Learned estimates of DFT results for known or invented materials (not first-principles results).

ML-r2SCAN+U+rVV10 run on Na2GeCl6 [R-3] finished: hole mass = 3.5 m_0
ML-r2SCAN+rVV10 run on Cs6Ni3As2P12 [Cmcm] finished: hole mass = 3.6 m_0
ML-r²SCAN run on Ca1 Cd3 La2 S6 Te1 [Pnma] finished: hole mass = 0.88 m_0
ML-r²SCAN run on Ce1 F6 Sr1 [R-3] finished: hole mass = 10.8 m_0